Machine-learning estimates, not calculations

According to ML-predicted HSE06, a Ge–Sn defect pair (Ge_Mg–Sn_Mg) in B1 MgO has a binding energy (positive if they attract) (Ge_Mg(+2) + Sn_Mg(+2) → Ge_Mg–Sn_Mg(+4)) of -1.66 eV.